Surrogate-model predictions

estimated HSE06 run on polar orthorhombic HfO2, Sc at a site normally held by Hf in the first coordination shell of an extra Li atom between lattice sites finished: neutral complex dissociation energy = 5.35 eV
ML-HSE06 run on 4H-SiC [P63mc], F on C's site next to I on Si's site (remark: shallow levels aren't counted) finished: location of ε(0/-1) above the valence band edge = 2.67 eV